# ML estimates

[ML-DFT-r2SCAN] TaTc2Cu (Pmmn): ΔEf = -0.10 eV/atom
[ML-r2SCAN+U] MnTi3O6 (P1): mh* = 8.2 m_0
[ML-DFT-r2SCAN] face-centered cubic silver, dilute Pt solute: heat of solution with respect to the pure elemental solute = -0.01 eV
[ML-r2SCAN+rVV10 with HSE06 band edges] monolayer MoS2/Cd (0001) (remark: this method failed a lab check): electron Schottky barrier = 0.23 eV
[ML-r2SCAN+rVV10 with HSE06 band edges] HfSiO4 (101) (zircon type) with a Tl (0001) overlayer: electron Schottky barrier = 3.34 eV
[an ML model of a learned potential] amorphous Si–La–O–N (27.3 at.% Si, 9.6 at.% La, 51.1 at.% O and 12 at.% N): density (d) = 3.62 g cm⁻³
[ML-DFT-r2SCAN] SrCaVN (Cmcm): ωp = 2.16 eV
[ML-DFT-r2SCAN] amorphous SiO2/HfO2 stack with an oxide layer whose cations are 50% gallium and 50% scandium (remark: a learned potential made the glass; this method failed a lab check; the HfO2 is largely crystalline): threshold-voltage change (ΔVTH) = -0.034 V
[ML-r2SCAN+rVV10] amorphous SnSe (atomic ratio Sn:Se = 22:78) (remark: a learned potential made the glass): ΔEf = -0.14 eV/atom
[ML-r2SCAN+rVV10 with HSE06 band edges] NbB (010)/Sb2Te3 (0001) (remark: this method failed a lab check): electron Schottky barrier = -0.15 eV
[ML-PBE0] lanthanum oxide (La2O3) (P-3m1), calcium-on-lanthanum substitution (remark: further charges may be stable): (0/−1) defect level above the top of the valence band = 0.90 eV
[ML-DFT-r2SCAN] HfTi2Pt9 (P4/mmm), neutral platinum vacancy, Pt-rich: formation energy = 1.64 eV